# Learned estimates of DFT results for real and hypothetical materials

- HgZn4Se5 (No. 160): ML-r2SCAN and r2SCAN+rVV10 static dielectric constant 12
- MnRuO4 (No. 12): ML-r2SCAN+U, with HSE06's ε∞ static dielectric constant 18
- Gd9BiO15 (P-1): ML-PBEsol static dielectric constant 23
- Rb2Si2O5 (P21): ML-r²SCAN static dielectric constant 6.0
- Li6Sc3InGa2O12 (R-3m): ML-r2SCAN+U, with HSE06's ε∞ static dielectric constant 18
- CsFeO2 (No. 136): ML-r2SCAN+U static dielectric constant 10
- Ag2InAlO4 (No. 164): ML-HSE06 static dielectric constant 9
- K2MnF6 (potassium hexafluoromanganate) (No. 225): ML-r2SCAN+U and HSE06 static dielectric constant 5.0
- NdY2Sc7O15 (I-4): ML-r²SCAN static dielectric constant 26
- ScAsO4 (scandium orthoarsenate) (No. 141): ML-r²SCAN static dielectric constant 13
- ReFe3O5 (Cmcm): ML-r2SCAN+U and HSE06 static dielectric constant 22
- Al2HfO5 (No. 100): ML-r2SCANh static dielectric constant 11